orthorhombic Sr2HoInSe5 in Cmc21, #36, (100) face, from the bulk band edges
functional: ML-r²SCAN+rVV10
remark: 4f levels left out
ionization potential: 5.2 eV

monoclinic Li6Sn5Se4S9 in C2/m, #12, (13-1) face, from the bulk band edges
functional: ML-DFT-HSE06
ionization potential: 6.5 eV

orthorhombic Sr2NbO4Cl in Pbcm, #57, (111) face, from the bulk band edges
functional: ML-DFT-HSE06
ionization potential: 6.6 eV

YMnAsO in P4/nmm, (102) surface, from the bulk band edges
functional: ML-DFT-HSE06
ionization potential: 4.3 eV

rhombohedral Li2HfTeO6 in R3, #146, (10-11) face, from the bulk band edges
functional: ML-DFT-r2SCAN
ionization potential: 7.0 eV

rhombohedral AgV(SO4)2 in R-3, #148, (21-34) face, from the bulk band edges
functional: ML-r²SCAN+U
ionization potential: 6.9 eV

hexagonal NaBiTe2 in P63/mmc, #194, (10-11) face, from the bulk band edges
functional: ML-r²SCAN+rVV10
ionization potential: 4.8 eV

KNiPTe4·H2Te in Pmn21, (110) surface, from the bulk band edges
functional: ML-DFT-HSE06
ionization potential: 4.8 eV

hexagonal GaSiAsSe in P-6m2, #187, (10-10) face, from the bulk band edges
functional: ML-DFT-HSE06
ionization potential: 5.1 eV

CdZnSe2 in I-42d, (110) surface, from the bulk band edges
functional: ML-DFT-r2SCAN
ionization potential: 5.9 eV

monoclinic Ba2Ta6O15(TeO3)2 in C2/m, #12, (131) face, from the bulk band edges
functional: ML-DFT-HSE06
ionization potential: 8.0 eV

Na3Fe(SO4)3 in R-3, (10-10) surface, from the bulk band edges
functional: ML-DFT-HSE06
ionization potential: 8.6 eV

monoclinic VS3 in P21/m, #11, (101) face, from the bulk band edges
functional: ML-DFT-HSE06
ionization potential: 5.6 eV

monoclinic Ca2NiUO6 in P21/c, #14, (10-1) face, from the bulk band edges
functional: ML-DFT-HSE06
ionization potential: 6.6 eV

triclinic C10H10OS in P-1, #2, (001) face, from the bulk band edges
functional: ML-DFT-HSE06
ionization potential: 5.5 eV

rhombohedral BaReSbO7 in R-3, #148, (11-20) face, from the bulk band edges
functional: ML-DFT-r2SCAN
ionization potential: 8.1 eV

orthorhombic Rb2BiO(P2O7) in P212121, #19, (110) face, from the bulk band edges
functional: ML-DFT-HSE06
ionization potential: 6.8 eV

Rb3BiSe3 in P213, (110) surface, from the bulk band edges
functional: ML-DFT-HSE06
ionization potential: 5.0 eV

monoclinic Ba2CaIn2P4 in C2/m, #12, (001) face, from the bulk band edges
functional: ML-DFT-HSE06
ionization potential: 2.5 eV

trigonal Cu3AsO4 in P-3m1, #164, (0001) face, from the bulk band edges
functional: ML-DFT-r2SCAN
ionization potential: 4.9 eV

Lu2Hg2O5 in Pna21, (011) surface, from the bulk band edges
functional: ML-DFT-r2SCAN
ionization potential: 5.8 eV

BaZn4AgMoO9 in P1, (1-10) surface, from the bulk band edges
functional: ML-DFT-HSE06
ionization potential: 6.5 eV

triclinic Cs2Li2GeO4 in P-1, #2, (001) face, from the bulk band edges
functional: ML-DFT-r2SCAN
ionization potential: 3.2 eV

triclinic C3H11ClNOP in P-1, #2, (-131) face, from the bulk band edges
functional: ML-r²SCAN+rVV10
ionization potential: 6.5 eV

tetragonal Al2SbAs in P-4m2, #115, (112) face, from the bulk band edges
functional: ML-r²SCAN+rVV10
ionization potential: 5.1 eV

orthorhombic BaY2F8 in I222, #23, (301) face, from the bulk band edges
functional: ML-DFT-HSE06
ionization potential: 10.1 eV

rhombohedral GeS in R3m, #160, (11-20) face, from the bulk band edges
functional: ML-DFT-HSE06
ionization potential: 5.0 eV

tetragonal MgGeN2 in I-42d, #122, (102) face, from the bulk band edges
functional: ML-DFT-HSE06
ionization potential: 6.4 eV

SrLaCuTe2S in Cmcm, (011) surface, from the bulk band edges
functional: ML-r²SCAN+rVV10
ionization potential: 5.4 eV

triclinic C12H8CuIN4 in P-1, #2, (100) face, from the bulk band edges
functional: ML-r²SCAN+rVV10
ionization potential: 4.4 eV

rhombohedral YNbF6 in R-3m, #166, (01-12) face, from the bulk band edges
functional: ML-DFT-HSE06
ionization potential: 5.2 eV

TlSnPS4 in Pna21, (110) surface, from the bulk band edges
functional: ML-r²SCAN+rVV10
ionization potential: 5.2 eV